Within ML-r²SCAN with HSE06 band edges, a P monovacancy in orthorhombic ZnTeP14 (space group Pnma) (in the growth environment that most promotes this defect) (remark: further charges may be stable) is found to have a ΔHf (EF = E_VBM + Eg/2) of 1.55 eV.
The (10-14) surface of ScTlTe2 (space group R-3m) was studied in ML-DFT-r2SCAN, where its ionization potential (IP) equals 4.36 eV.
orthorhombic BiInSe3 (space group Pnma) was studied in ML-G0W0 with spin-orbit coupling, where its estimated Eg equals 1.43 eV.
a hexagonal YHg3(10-11) slab (space group P63/mmc) was studied in ML-DFT-r2SCAN, where its electron work function equals 4.06 eV.
Within ML-DFT-HSE06, triclinic Ba3BP3O12 (space group P1) is found to have an estimated Eg of 7.13 eV.
the MgIn–a-HfO2 interface was studied in ML-DFT-r2SCAN (remark: a learned potential made the glass), where its unrelaxed interfacial separation energy per unit area equals 1.74 J m-2.
Within ML-DFT-HSE06, a triclinic La3CrWO6Se3(111) slab (space group P-1) (from the bulk band edges) is found to have an ionization potential (IP) of 5.10 eV.
Within ML-r²SCAN+D3, amorphous Ge26Ga14Se42Te18 (remark: a learned potential made the glass) is found to have an E_form of -0.24 eV atom⁻¹.
the ReSi/InP(001) interface was studied in ML-r²SCAN with HSE06 band edges (remark: this method failed a lab check), where its n-type Schottky barrier equals 0.39 eV.
Within ML-DFT-HSE06, H in an interstitial position in alpha-La2W2O9 (remark: further charges may be stable) is found to have a (0/1-) acceptor level above the valence band of 4.24 eV.
Sr4SeS3 (space group Pm-3m) was studied in ML-r²SCAN+rVV10, where its mh equals 0.84 m₀.
a monoclinic Ag2ZnSnSeS3(111) slab (space group Cm) was studied in ML-DFT-r2SCAN, where its surface energy per unit area equals 0.43 J m-2.